Machine-learning estimates, not calculations

crystal; theory; W_sep [J/m^2]
Pd7Se2(10-1) (P2_1/c) on a trivanadium silicide (100) (Pm-3n) substrate; ML-r2SCAN+rVV10; 4.24